# Estimates from a network trained on simulations for real and hypothetical materials (not first-principles results)

Q: What does ML-DFT-HSE06 give for orthorhombic C<sub>10</sub>H<sub>6</sub>Br<sub>2</sub> (space group Pnma, no. 62)?
A: The predicted VBM–CBM gap is 3.7 eV.

Task: estimate the ML-DFT-HSE06 result for Zr2H2BrN3F4 (space group P21/c).
Answer: predicted VBM–CBM gap 4.1 eV

Q: What does ML-DFT-HSE06 give for Y6C2SSe3 (space group C2/m)?
A: The predicted VBM–CBM gap is 0.0 eV.

Q: What does ML-DFT-HSE06 give for monoclinic Na<sub>2</sub>Cr<sub>2</sub>GeSe<sub>6</sub> (space group C2/m, no. 12)?
A: The predicted VBM–CBM gap is 1.7 eV.

Q: What does ML-DFT-HSE06 give for Ti3Se2S2 (space group C2/m)?
A: The predicted VBM–CBM gap is 0.0 eV.

Q: What does ML-DFT-HSE06 give for orthorhombic Sn<sub>3</sub>Se<sub>2</sub> (space group Immm, no. 71)?
A: The predicted VBM–CBM gap is 0.0 eV.

Q: What does ML-HSE06+D3 give for triclinic Na<sub>2</sub>Ag<sub>4</sub>Ge<sub>3</sub>Te<sub>3</sub>Se<sub>6</sub> (space group P-1, no. 2)?
A: The predicted VBM–CBM gap is 1.4 eV.

Q: What does ML-DFT-HSE06 give for monoclinic BaLaGaTiO<sub>6</sub> (space group P2<sub>1</sub>/m, no. 11)?
A: The predicted VBM–CBM gap is 4.6 eV.

Task: estimate the ML-GW (G0W0 from r²SCAN) result for monoclinic Na<sub>3</sub>GaO<sub>3</sub> (space group C2/m, no. 12).
Answer: predicted VBM–CBM gap 5.4 eV

Q: What does ML-DFT-HSE06 give for BeAu2Se4 (space group P2/m)?
A: The predicted VBM–CBM gap is 0.5 eV.

Q: What does ML-GW (G0W0 from r²SCAN) give for orthorhombic Gd<sub>3</sub>Lu<sub>3</sub>Nb<sub>2</sub>O<sub>14</sub> (space group C222<sub>1</sub>, no. 20)?
A: The predicted VBM–CBM gap is 4.9 eV.

Task: estimate the ML-DFT-HSE06 result for monoclinic MgMoF<sub>5</sub> (space group P2<sub>1</sub>/c, no. 14).
Answer: predicted VBM–CBM gap 4.0 eV

Task: estimate the ML-DFT-HSE06 result for monoclinic C<sub>4</sub>H<sub>10</sub>N<sub>2</sub>S (space group P2<sub>1</sub>/c, no. 14).
Answer: predicted VBM–CBM gap 4.9 eV

Task: estimate the ML-DFT-HSE06 result for tetragonal Sr<sub>14</sub>Zr<sub>7</sub>Si<sub>7</sub>N<sub>22</sub> (space group I4/mmm, no. 139).
Answer: predicted VBM–CBM gap 0.0 eV

Q: What does ML-DFT-HSE06 give for orthorhombic NbTe<sub>3</sub> (space group Amm2, no. 38)?
A: The predicted VBM–CBM gap is 0.0 eV.

Task: estimate the ML-DFT-HSE06 result for trigonal AgTlIrF<sub>6</sub> (space group P-31c, no. 163).
Answer: predicted VBM–CBM gap 1.6 eV

Task: estimate the ML-DFT-HSE06 result for rhombohedral C<sub>6</sub>H<sub>38</sub>B<sub>2</sub>MgN<sub>18</sub> (space group R-3, no. 148).
Answer: predicted VBM–CBM gap 6.1 eV

Task: estimate the ML-DFT-HSE06 result for trigonal BaSrMgF<sub>6</sub> (space group P-31c, no. 163).
Answer: predicted VBM–CBM gap 8.7 eV

Task: estimate the ML-DFT-HSE06 result for rhombohedral DyTiGa<sub>2</sub>O<sub>4</sub> (space group R32, no. 155) (remark: 4f levels left out).
Answer: predicted VBM–CBM gap 0.0 eV

Q: What does ML-DFT-HSE06 give for monoclinic BaAu<sub>3</sub>GaS<sub>4</sub> (space group C2/m, no. 12)?
A: The predicted VBM–CBM gap is 2.2 eV.

Task: estimate the ML-G0W0 with spin-orbit coupling result for rhombohedral Mg<sub>4</sub>Se<sub>3</sub>S (space group R3m, no. 160).
Answer: predicted VBM–CBM gap 4.5 eV

Task: estimate the ML-DFT-HSE06 result for LiNbO3 (space group R3c).
Answer: predicted VBM–CBM gap 5.0 eV

Task: estimate the ML model of an optimally tuned hybrid with spin-orbit coupling result for Zn2AlO2N (space group Cmc21).
Answer: predicted VBM–CBM gap 4.1 eV

Task: estimate the ML-DFT-HSE06 result for orthorhombic NaCa<sub>2</sub>Br<sub>5</sub> (space group Cmcm, no. 63).
Answer: predicted VBM–CBM gap 5.7 eV

Q: What does ML-DFT-HSE06 give for monoclinic Ca<sub>2</sub>TeZn<sub>2</sub>P<sub>4</sub> (space group C2/m, no. 12)?
A: The predicted VBM–CBM gap is 0.2 eV.

Task: estimate the ML-HSE06+D3 result for orthorhombic CsCaGaSb<sub>2</sub> (space group Pnma, no. 62).
Answer: predicted VBM–CBM gap 0.6 eV

Task: estimate the ML-HSE06+D3 result for orthorhombic Ba<sub>2</sub>Sr<sub>3</sub>BeCuIO<sub>6</sub> (space group Cmc2<sub>1</sub>, no. 36).
Answer: predicted VBM–CBM gap 3.6 eV

Q: What does ML-DFT-HSE06 give for orthorhombic Ho<sub>2</sub>TeSeH<sub>2</sub> (space group Pmm2, no. 25) (remark: 4f levels left out)?
A: The predicted VBM–CBM gap is 1.7 eV.

Task: estimate the ML-DFT-HSE06 result for orthorhombic CaYCuSe<sub>2</sub>S (space group Cmcm, no. 63).
Answer: predicted VBM–CBM gap 1.9 eV

Task: estimate the ML-DFT-HSE06 result for monoclinic Rb<sub>6</sub>AuI<sub>5</sub> (space group C2/m, no. 12).
Answer: predicted VBM–CBM gap 4.5 eV

Q: What does ML-DFT-HSE06 give for monoclinic Ca<sub>2</sub>PtIrF<sub>8</sub> (space group C2/m, no. 12)?
A: The predicted VBM–CBM gap is 2.0 eV.

Q: What does ML-DFT-HSE06 give for Sr2Mg3Hg3Se8 (space group Immm)?
A: The predicted VBM–CBM gap is 1.4 eV.